KW2O5(VO4) in P212121
functional: ML-r²SCAN shifted to the HSE06 gap
birefringence in the long-wavelength limit: 0.091